# Learned estimates of DFT results for real and hypothetical materials

Task: estimate the ML model of a learned potential result for amorphous Si61Al22Y17 oxynitride with 11% N.
Answer: mass density 2.98 g/cc

Q: What does an ML model of a learned potential give for non-crystalline La0.53Al0.24Si0.23Ox?
A: The mass density is 4.82 g/cc.

Task: estimate the ML model of a learned potential result for amorphous Ta47Mg25Si19Al9 oxide.
Answer: mass density 5.31 g/cc

Task: estimate the ML model of a learned potential result for non-crystalline As–Se–S (35 at.% As, 24 at.% Se and 41 at.% S).
Answer: mass density 3.39 g/cc